# Approximate values from a learned model for known or invented materials

ML-r2SCAN meta-GGA run on YN (Fm-3m), neutral Y vacancy, Y-rich finished: formation energy = 9.1 eV